Estimates, from a fitted model

For each compound: ML-estimated static dielectric constant; ML-estimated melting point [K]; ML-estimated coefficient of thermal expansion [10⁻⁶/K]; ML-estimated mean atomic volume [Å³]
K3P4Li5O14: 6.1 1123 22.4 12.9
La2Be2SiO7: 13.3 1930 8.4 11.8
GdTiNbO6: 31.4 1961 7.2 12.2
MgGe(GaO3)2: 10.1 1808 6.9 10.7
SrZrSi3O9: 8.0 1899 2.5 13.5
CsLuV2Ni2O9: 9.2 1729 9.8 14.1
LiTl2HO3: 16.3 778 21.3 14.3
Ca2NdNbO6 (space group C2/m, monoclinic): 30.3 2420 9.5 13.6